Machine-learning estimates, not calculations

Formula	Functional	Remark	Work of separation W_sep [J/m^2]
Pm-3m HoHg(110)/Fm-3m TbTe(100) stack	estimated r2SCAN+rVV10	-	1.35
P4/mmm MnGa(001)/R-3m RbHoSe2(11-20) stack	estimated r2SCAN+rVV10	this method failed a lab check: work of separation	1.39
Pnma PdSi(011)/P6_3mc InN(10-10) stack	estimated r2SCAN+rVV10	this method failed a lab check: work of separation	2.87
F-43m GaN(111)A/P4_2/nmc HfO2(101) stack	estimated r2SCAN+rVV10	-	2.18
I41/amd TbVO4(100) on R3m InSe(0001)	estimated r2SCAN+rVV10	-	0.28
Re(0001) coating on zircon-structured ZrSiO4(100)	estimated r2SCAN+rVV10	this method failed a lab check: a work of adhesion's change between two substrates	1.03
P63/mmc Pt2B(0001) on P63/mmc Ru(0001)	estimated r2SCAN+rVV10	-	4.42
Pm-3m MgPd(111)/Fm-3m Pd(110) stack	estimated r2SCAN+rVV10	-	3.81
Fd-3m Ti2C(100)/P4/nmm BiOF(001) stack	estimated r2SCAN+rVV10	this method failed a lab check: work of separation	2.17
Cmcm CaTi2O4(010)/Im-3m Ta(110) stack	estimated r2SCAN+rVV10	-	3.02
P6_3/mmc NbSe2(0001)/I4_1/amd YVO4(100) stack	estimated r2SCAN+rVV10	this method failed a lab check: work of separation	0.38
P2_1/m MoTe2(001)/Fm-3m Cs2PbCl6(111) stack	estimated r2SCAN+rVV10	this method failed a lab check: work of separation	0.24
Na(110) coating on TaN-terminated TaN(11−21) (ε-TaN type)	estimated r2SCAN+rVV10	this method has passed no lab check, and failed one on pairs that react	1.19
R3m MoS2(0001)/P6_3mc InN(11-20) stack	estimated r2SCAN+rVV10	-	0.46
Pa-3 PtP2(100)/Fm-3m CoO(100) stack	estimated r2SCAN+rVV10	-	1.02
Fd-3m LaNi2(111)/R-3m Bi3Se4(0001) stack	estimated r2SCAN+rVV10	-	2.13